Estimates, from a fitted model

# ML-estimated elastic constant C12 [GPa]; ML-estimated thermal conductivity [W m⁻¹ K⁻¹]; ML-estimated bulk modulus [gigapascals]; ML-estimated enthalpy of formation [eV per atom]
Re₀.₁₈Mo₀.₈₂Te₃ 23, 1.86, 34, -0.15
Ge₀.₂Pb₀.₈ 32, 10.9, 40, 0.06
KYH4 16, 4.12, 28, -0.50
Zn0.666Ca0.074Fe0.18Sr0.08La1.99O4 80, 1.76, 130, -3.23
Zr₃N 100, 13.3, 140, -1.07
Zn0.74Fe0.18Mg0.02Ni0.06Al2O4 170, 7.3, 210, -3.03
In₀.₆₂Ru₀.₃₈ 110, 4.70, 130, -0.11
SnO12 14, 1.85, 14, -0.13